Machine-learning estimates, not calculations

| Formula | Functional | Remark | Work of separation [J m-2] |
|---|---|---|---|
| MAX-phase V2GaC (0001) on an orthorhombic Pd2B (010) substrate | ML-r2SCAN+rVV10 | - | 4.05 |
| orthorhombic CoGe2 (110) on a pyrite-type PdAs2 (110) substrate | ML-r2SCAN+rVV10 | - | 2.46 |
| Im-3m Mo(110) on Cmce CoGe2(111) | ML-r2SCAN+rVV10 | - | 3.61 |
| rhombohedral Y2C (0001) on a tetragonal TiGa3 (112) substrate | ML-r2SCAN+rVV10 | - | 2.49 |
| ε-Cu15Si4 (110) on an orthorhombic MgSiN2 (100) substrate | ML-r2SCAN+rVV10 | this method failed a lab check: work of separation | 2.17 |
| I4/mmm Ba2ZrO4(001) on Pa-3 MgSe2(100) | ML-r2SCAN+rVV10 | - | 0.44 |
| tetragonal Hf3Ge2 (111) on an orthorhombic YSi (001) substrate | ML-r2SCAN+rVV10 | - | 2.59 |
| P63mc GaN(10-10) on Pnma Li3PO4(100) | ML-r2SCAN+rVV10 | - | 0.83 |